Neural-network predictions for possibly hypothetical materials (not first-principles results).

compound  space group  method  α<sub>V</sub>/3 at 300 K (r2SCAN) [×10⁻⁶ K⁻¹]
Ca<sub>10</sub>Cu<sub>9</sub>Ir<sub>5</sub>Zn<sub>6</sub>  R-3m  ML-r2SCAN, quasi-harmonic to first order  14.2